Estimated by a model fitted to DFT

surrogate HSE06 gives K on Ca's site next to Na on Ca's site in CaF2 (Fm-3m) a pair binding energy ((K_Ca–Na_Ca)[-1] formed from K_Ca[0] + Na_Ca[-1], positive = bound) of 0.53 eV.
estimated HSE06 gives a Sr atom occupying a Ga lattice site neighboring a W atom occupying a Ga lattice site in CuAu-I ordered In0.5Ga0.5As (ordered alloy) a pair binding energy (neutral pair from neutral constituents, positive = bound) of 0.92 eV.
estimated HSE06 gives a Si atom occupying a Ga lattice site neighboring an O vacancy in IGZO (InGaZnO4) (P2/m) (ordered alloy) a pair binding energy (neutral pair from neutral constituents, positive = bound) of -0.43 eV.
estimated HSE06 predicts that a C atom occupying an O lattice site neighboring a Si vacancy in hafnium orthosilicate (HfSiO4) (I41/amd) has a pair binding energy (Fermi level at the conduction band minimum, positive = bound) of -2.43 eV.
surrogate HSE06 gives a Be atom occupying a La lattice site neighboring a Mg atom occupying a La lattice site in hexagonal lanthanum(III) oxide a pair binding energy (neutral pair from neutral constituents, positive = bound) of 0.77 eV.
estimated HSE06 predicts that the Cu interstitial neighboring the Cu interstitial in rutile titania (P42/mnm) has a pair binding energy (neutral pair from neutral constituents, positive = bound) of 0.38 eV.
ML-HSE06 gives a Zr vacancy neighboring the Cr interstitial in monoclinic zirconium oxide (P21/c) a pair binding energy ((V_Zr–Cr_i)[-2] formed from V_Zr[-4] + Cr_i[+2], positive = bound) of 3.99 eV.
ML-estimated HSE06 predicts that a Be atom occupying a Ga lattice site neighboring a Ga self-interstitial in α-gallium(III) nitride has a pair binding energy ((Be_Ga–Ga_i)[+2] formed from Be_Ga[-1] + Ga_i[+3], positive = bound) of 4.18 eV.
ML-estimated HSE06 gives a Re atom occupying a Si lattice site neighboring the N interstitial in α-quartz silicon dioxide a pair binding energy (Fermi level at the valence band maximum, positive = bound) of -2.73 eV.
estimated HSE06 predicts that a Cl atom occupying an O lattice site neighboring a Mo atom occupying a La lattice site in rhombohedral lanthanum aluminum oxide has a pair binding energy ((Cl_O–Mo_La)[-2] formed from Cl_O[+1] + Mo_La[-2] + e⁻, positive = bound) of 1.26 eV.
ML-HSE06 predicts that the F interstitial neighboring the H interstitial in zincite (zinc(II) oxide) has a pair binding energy (Fermi level in the middle of the gap, positive = bound) of 1.09 eV.
ML-HSE06 predicts that a Ga atom occupying a Hf lattice site neighboring an O self-interstitial in ordered Hf0.5Zr0.5O2 (Pc) (ordered alloy) has a pair binding energy ((Ga_Hf–O_i)[+1] formed from Ga_Hf[-1] + O_i[+2], positive = bound) of 1.15 eV.